Machine-learning estimates, not calculations

Within ML-estimated r²SCAN+rVV10, Pm-3m ScAl3(100) on I-42d MgSiAs2(001) (remark: this method failed a lab check: work of separation) is found to have a work of separation per unit area of 1.81 J/m².
Within ML-estimated r²SCAN+rVV10, Pm-3m NbIr3(100) on P-3m1 Pr2O3(0001) (remark: this method failed a lab check: work of separation) is found to have a work of separation per unit area of 2.11 J/m².